Surrogate-model predictions for known or invented materials

Within ML-hybrid DFT (HSE06), the zinc gallium molybdenum oxide Zn2GaMo3O8 (space group P43212, tetragonal) is found to have an electronic permittivity of 4.9.